# Neural-network predictions for known or invented materials

At the ML-r²SCAN+U+rVV10 level, Cs2LiCrI6 in P-3m1 shows a mn* parallel to the (001) plane of 2.18 m_0.